ML-r2SCAN with HSE06 band edges gives 3C-SiC (001) contacted by PdSb (remark: this method failed a lab check) an n-type barrier height of 0.61 eV. ML-r2SCAN+rVV10 gives orthorhombic MgAl$_3$B$_2$Ir$_2$Pd (space group Imma) a shear modulus of 89 GPa. ML-HSE06, on the structure from r2SCAN+U gives orthorhombic gallium oxyhydroxide (space group Pmn2$_1$) a high-frequency dielectric constant of 3.49. ML-DFT (r2SCAN) predicts that orthorhombic HfMgAs$_2$S$_2$ (space group Imm2) has a bulk modulus B of 77 GPa. ML-DFT (r2SCAN) predicts that a-SiO$_2$/(Ho,Gd)O$_x$/a-HfO$_2$ (Ho:Gd = 75:25 in the interlayer) (remark: a learned potential made the glass; this method failed a lab check; the HfO2 is largely crystalline) has a ΔV$_T$ of -0.367 V. ML-r2SCAN+rVV10 predicts that orthorhombic RbDy$_2$Cl$_7$ (space group Pnma) has an electron effective mass of 2.05 mₑ. ML-DFT (r2SCAN) predicts that monoclinic Na$_6$WO$_3$F$_9$ (space group Cc) (remark: without LO-TO splitting) has a highest-frequency Γ mode without LO–TO splitting of 1100 1/cm. an ML model of the study of a defect (r2SCAN, against HSE06's band edges, with one trapped carrier's self-interaction removed) predicts that Al on Be's site in Be4BO4N (space group R3m) (remark: further charges may be stable) has a mid-gap defect formation energy in the most favourable chemical-potential limit of 1.35 eV. ML-r2SCAN+rVV10 predicts that the (11-1) surface of BaPrGaGeO6 (space group Pc) has a specific surface energy of 1.31 J/m². ML-HSE06 on a learned potential's paths gives vacancy-mediated calcium self-diffusion in monoclinic CaRuF$_6$ (space group C2/m) (ion charge: 2, path: the easiest) an activation barrier for hopping of 1.12 eV. ML-r2SCAN+rVV10 predicts that orthorhombic SiMoO$_5$ (space group Pbcn) has an enthalpy of formation of -2.42 eV atom⁻¹. ML-hybrid DFT (HSE06) gives Rb2WCl2O2F10 (space group C2/m) a predicted energy band gap of 4.48 eV.